Rough figures, taken from calculations and perturbed at random.

Method: approximate HSE; property: energy barrier for migration along [0 1 0]; structure: diffusion of interstitial Ga in orthorhombic yttrium fluoride (Pnma, no. 62, orthorhombic, triply positive); value: 2.1 eV.
The E_mig for 3D diffusion for diffusion of interstitial Ar in zinc selenide (net charge 0), according to approximate HSE, is about 0.0 eV.
The approximate r²SCAN data give the energy barrier for migration along [0 0 1] for diffusion of interstitial In in orthorhombic disilicon dinitride oxide (Cmc2_1, no. 36, orthorhombic, singly positive) as 1.06 eV.
Going by approximate r²SCAN, the energy barrier for migration within the (0 0 1) plane for diffusion of interstitial K in rhombohedral yttrium oxyfluoride (R-3m, no. 166, rhombohedral, singly positive) should be 1.83 eV.
Modelling diffusion of interstitial As in rhombohedral lithium tantalate (R3c, no. 161, rhombohedral, net charge +5) (remark: The lowest form's or the saddle's largest moves, in the smaller cell and then in HSE06, add up to over 0.8 Å, so HSE06's value is less sure) with approximate r²SCAN, one finds that the E_mig for 3D diffusion is about 2.94 eV.
The approximate HSE number for the E_mig for 3D diffusion of V(O)-mediated Cl(O) diffusion in tetragonal titanium dioxide (P4_2/mnm, no. 136, rutile, triply positive) is about 1.65 eV.
We consider diffusion of interstitial La in tetragonal ordered In0.5Ga0.5As (P-4m2, no. 115, ordered zinc-blende, triply positive), for which the approximate HSE energy barrier for migration within the (0 0 1) plane is 0.7 eV.
In approximate HSE, the energy barrier for migration within the (0 0 1) plane associated with diffusion of interstitial Pt in hexagonal tungsten diselenide (P6_3/mmc, no. 194, bulk 2H, net charge 0) is 0.84 eV.
System: V(O)-mediated F(O) diffusion in tetragonal zirconia (P4_2/nmc, no. 137, tetragonal, triply positive) (remark: The guest and the vacancy have formal charges of one sign, so they may repel, and be kept together only by the definition); functional: approximate r²SCAN; energy barrier for migration within the (0 0 1) plane: 0.5 eV.
Our approximate r²SCAN estimate of the energy barrier for migration along [1 0 0] for Zr migration by the interstitial mechanism in HfO2 (P21/c, monoclinic, charge +4) is about 2.4 eV.
With approximate HSE, the E_mig for 3D diffusion for N migration by the interstitial mechanism in Cu2O (Pn-3m, cuprite, charge +1, unpaired electrons: 2) is about 0.8 eV.
